Estimated by a model fitted to DFT

P42/mnm TaO2(110) on Pm-3m HfIr3(111) by ML-predicted r2SCAN+rVV10 → W_sep 2.38 J m⁻²
film of orthorhombic Ru2Si (010) on cubic MnS (100) by ML-predicted r2SCAN+rVV10 (remark: this method failed a lab check: work of separation) → W_sep 1.76 J m⁻²
interface between Sb (0001) and zircon-structured YVO4 (110) by ML-predicted r2SCAN+rVV10 (remark: this method failed a lab check: a work of adhesion's change between two substrates) → W_sep 0.28 J m⁻²
film of tetragonal MnF2 (100) on hexagonal MoSe2 (0001) by ML-predicted r2SCAN+rVV10 → W_sep 0.28 J m⁻²
Sr(111) on Al2O3(11−20) (corundum structure) by ML-predicted r2SCAN+rVV10 (remark: this method failed a lab check: a work of adhesion's change between two substrates) → W_sep 1.25 J m⁻²
Pmmn Cu3Al(100) on Fddd RuAl2(001) by ML-predicted r2SCAN+rVV10 (remark: this method failed a lab check: work of separation) → W_sep 3.65 J m⁻²
film of proustite Ag3AsS3 (11-20) on tetragonal TlSe (100) by ML-predicted r2SCAN+rVV10 → W_sep 0.39 J m⁻²
film of TaN (10-10) [P-62m] on tetragonal NbP (101) by ML-predicted r2SCAN+rVV10 → W_sep 3.3 J m⁻²
P4/mmm NbIr(110) on P63/mmc Mg(0001) by ML-predicted r2SCAN+rVV10 → W_sep 3.08 J m⁻²
P213 PdGa(110) on Fm-3m Na2Se(110) by ML-predicted r2SCAN+rVV10 (remark: this method failed a lab check: work of separation) → W_sep 0.99 J m⁻²
Pnma PbBr2(001) on Pnma SrCaGe(001) by ML-predicted r2SCAN+rVV10 → W_sep 1.35 J m⁻²
La(001) on YSi(010) (CrB structure) by ML-predicted r2SCAN+rVV10 (remark: this method has passed no lab check, and failed one on pairs that react) → W_sep 1.71 J m⁻²
film of cubic LaSn3 (111) on trigonal Pd3P2S8 (0001) by ML-predicted r2SCAN+rVV10 (remark: this method failed a lab check: work of separation) → W_sep 0.4 J m⁻²
film of ε-Ni3N (10-11) on tetragonal FePt (101) by ML-predicted r2SCAN+rVV10 → W_sep 3.57 J m⁻²
Zr(0001) on Nb2O5(100) (B-type pentoxide structure) by ML-predicted r2SCAN+rVV10 (remark: this method failed a lab check: a work of adhesion's change between two substrates) → W_sep 4.26 J m⁻²
film of tetragonal TiAl (001) on bcc Cs (111) by ML-predicted r2SCAN+rVV10 → W_sep 0.72 J m⁻²
Pm-3m ThRh3(100) on Fddd TiSi2(010) by ML-predicted r2SCAN+rVV10 → W_sep 5.08 J m⁻²
P-3m1 Sm2O2Se(01-11) on Cmce KO(110) by ML-predicted r2SCAN+rVV10 → W_sep 0.8 J m⁻²
film of cubic Co2MnGa (110) on monoclinic Nb6C5 (021) by ML-predicted r2SCAN+rVV10 → W_sep 3.5 J m⁻²
Pm-3m SrTl(111) on P63/mmc MoS2(0001) by ML-predicted r2SCAN+rVV10 (remark: this method failed a lab check: work of separation) → W_sep 1.13 J m⁻²
film of cubic TiN (100) on CsCl-type TbMg (110) by ML-predicted r2SCAN+rVV10 → W_sep 1.89 J m⁻²
film of trigonal Ag2F (10-10) on tetragonal TiSb2 (101) by ML-predicted r2SCAN+rVV10 → W_sep 1.69 J m⁻²
film of hexagonal Nb4AlC3 (0001) on cubic Cu3TaSe4 (110) by ML-predicted r2SCAN+rVV10 (remark: this method failed a lab check: work of separation) → W_sep 1.78 J m⁻²
film of monoclinic ScNbO4 (110) on monoclinic ZrS3 (001) by ML-predicted r2SCAN+rVV10 → W_sep 0.38 J m⁻²
film of cubic CoSi2 (110) on rhombohedral ZnTiO3 (10-14) by ML-predicted r2SCAN+rVV10 (remark: this method failed a lab check: work of separation) → W_sep 1.41 J m⁻²
interface between TiAl (101) and CrB-structured NbB (111) by ML-predicted r2SCAN+rVV10 (remark: this method has passed no lab check, and failed one on pairs that react) → W_sep 3.97 J m⁻²
film of orthorhombic BaAg2 (011) on hexagonal Be (0001) by ML-predicted r2SCAN+rVV10 → W_sep 1.7 J m⁻²
film of hexagonal AuSn (0001) on orthorhombic YCuS2 (001) by ML-predicted r2SCAN+rVV10 (remark: this method failed a lab check: work of separation) → W_sep 0.58 J m⁻²
film of orthorhombic Hf3AlN (001) on face-centered cubic Pd (100) by ML-predicted r2SCAN+rVV10 → W_sep 5.16 J m⁻²
I4/mcm Ta2B(211) on R3m NiS(11-20) by ML-predicted r2SCAN+rVV10 → W_sep 3.4 J m⁻²
film of orthorhombic VB (001) on orthorhombic Pd3Te2 (010) by ML-predicted r2SCAN+rVV10 → W_sep 3.43 J m⁻²
film of tetragonal FePt (100) on full-Heusler Co2MnGe (100) by ML-predicted r2SCAN+rVV10 → W_sep 5.18 J m⁻²